Estimated by a model fitted to DFT

ML-r2SCAN+rVV10 run on LaPt2(110) on top of MoB(001) finished: W_sep = 3.23 J m⁻²
ML-r2SCAN+rVV10 run on Ir(111) on top of AgLaOS(102) (remark: this method failed a lab check: work of separation) finished: W_sep = 1.79 J m⁻²
ML-r2SCAN+rVV10 run on F-43m ScPtSb(110) on Pm-3m LaAlO3(110) finished: W_sep = 1.64 J m⁻²
ML-r2SCAN+rVV10 run on Ti5Si4(100) on top of CrI3(0001) (remark: this method failed a lab check: work of separation) finished: W_sep = 1.35 J m⁻²
ML-r2SCAN+rVV10 run on NbAu2(11-20) on top of MgCN2(01-12) (remark: this method failed a lab check: work of separation) finished: W_sep = 0.88 J m⁻²
ML-r2SCAN+rVV10 run on BaPdS2(110) on top of AlInN2(110) [wurtzite (10-10)] finished: W_sep = 1.11 J m⁻²
ML-r2SCAN+rVV10 run on TmTl(110) on top of Cr3C2(001) finished: W_sep = 3.24 J m⁻²
ML-r2SCAN+rVV10 run on Mo3Te4(10-11) on top of Ti(0001) finished: W_sep = 2.48 J m⁻²
ML-r2SCAN+rVV10 run on R-3m MoB2(01-12) on R-3m NiCl2(0001) (remark: this method failed a lab check: work of separation) finished: W_sep = 0.68 J m⁻²
ML-r2SCAN+rVV10 run on Fm-3m Ag(100) on I4/m Ta4N5(100) finished: W_sep = 1.71 J m⁻²
ML-r2SCAN+rVV10 run on Mo3B2(201) on top of NiAs(10-10) finished: W_sep = 2.64 J m⁻²
ML-r2SCAN+rVV10 run on Tb(0001) on top of NiSi2(111) finished: W_sep = 3.8 J m⁻²